{"compound": "CuBSi2", "space_group": "Pna2_1", "method": "ML-r2SCAN", "band-gap shift per unit pressure [meV/GPa]": -6}